Surrogate-model predictions

Compound; Functional; Remark; Work of separation [J/m²]
R-3m Pt2Te3(0001) on Pnnm Bi2O2S(021); ML-predicted r2SCAN+rVV10; this method failed a lab check: work of separation; 0.32
film of Zn3Mo2O9 (10-2) (P2_1/m) on CaSO4 (010) (Cmcm); ML-predicted r2SCAN+rVV10; -; 0.47
film of Cu3Au (110) (Pm-3m) on LaMg3 (111) (Fm-3m); ML-predicted r2SCAN+rVV10; -; 2.92
film of Hf3Al3C5 (0001) (P6_3/mmc) on Cd (10-10) (P6_3/mmc); ML-predicted r2SCAN+rVV10; -; 1.97
film of Ti3O (0001) (P-31c) on NaNO3 (0001) (R-3c); ML-predicted r2SCAN+rVV10; this method failed a lab check: work of separation; 5.51
Pb (111) in contact with CoSi (001) (FeSi type); ML-predicted r2SCAN+rVV10; this method has passed no lab check, and failed one on pairs that react; 1.62
I4/m Ti4O5(100) on P63/mmc ScTe(10-10); ML-predicted r2SCAN+rVV10; -; 1.1
film of NiSb2 (101) (Pnnm) on Ta3B2 (100) (P4/mbm); ML-predicted r2SCAN+rVV10; -; 3.24
film of Ti (10-11) (P6_3/mmc) on MoS2 (0001) (P6_3/mmc); ML-predicted r2SCAN+rVV10; this method failed a lab check: work of separation; 2.67
film of NaCl (100) (Fm-3m) on ZnS (100) (F-43m); ML-predicted r2SCAN+rVV10; -; 0.5
film of TeO2 (110) (P4_12_12) on RbTmS2 (0001) (R-3m); ML-predicted r2SCAN+rVV10; -; 0.86
film of Tc (10-10) (P6_3/mmc) on TaIr3 (110) (Pm-3m); ML-predicted r2SCAN+rVV10; -; 4.98